Estimated by a model fitted to DFT

When a complex of the In-on-Hf substitution and Fe at an interstitial site at nearest-neighbour separation in monoclinic HfO2 is calculated with ML-HSE06 (remark: shallow levels aren't counted), the transition level above valence band (+2/+1) is 2.16 eV.